Estimated by a model fitted to DFT

Compound & Symmetry & Case & Theory & Remark & Result \\
\hline
alpha-aluminum oxide & R$\bar{3}$c & P replacing Al complexed with Ta replacing Al & ML-hybrid DFT (HSE06) & - & pairing energy for P$_\text{Al}$ (q = +2) + Ta$_\text{Al}$ (q = +2) → (P$_\text{Al}$–Ta$_\text{Al}$) (q = +4) (energy cost of separating the pair) -1.35 eV \\
4H-silicon carbide & - & Cl replacing C complexed with Pd replacing Si & surrogate hybrid DFT (HSE06) & - & pairing energy for Cl$_\text{C}$ (q = +1) + Pd$_\text{Si}$ (q = -1) → (Cl$_\text{C}$–Pd$_\text{Si}$) (q = 0) (energy cost of separating the pair) 3 eV \\
monoclinic zirconium dioxide & - & Ti replacing Zr complexed with Ti replacing Zr & ML-predicted hybrid DFT (HSE06) & - & pairing energy for Ti$_\text{Zr}$ (q = 0) + Ti$_\text{Zr}$ (q = +1) → (Ti$_\text{Zr}$–Ti$_\text{Zr}$) (q = +1) (energy cost of separating the pair) 0.17 eV \\
monoclinic HfO2 & P21/c & La on Hf's site next to interstitial O & ML-hybrid DFT (HSE06) & - & pairing energy for Fermi energy at mid-gap (energy cost of separating the pair) 0.17 eV \\
alpha-quartz silica & P3$_{2}$21 & Ga replacing O complexed with Mg replacing Si & estimated hybrid DFT (HSE06) & shallow levels aren't counted & double donor level (2+/+) above E$_{v}$ 1.99 eV \\
bixbyite In2O3 & Ia-3 & C on O's site next to Li on In's site & surrogate hybrid DFT (HSE06) & - & pairing energy for C$_\text{O}$ (q = +6) + Li$_\text{In}$ (q = -2) → (C$_\text{O}$–Li$_\text{In}$) (q = +4) (energy cost of separating the pair) 5.24 eV \\
cassiterite (tin dioxide) & - & Nb replacing Sn complexed with P replacing Sn & estimated hybrid DFT (HSE06) & - & pairing energy for neutral defects (energy cost of separating the pair) -0.04 eV \\
wurtzite GaN & P63mc & O on N's site next to interstitial Be & ML-hybrid DFT (HSE06) & - & pairing energy for neutral defects (energy cost of separating the pair) 0.04 eV \\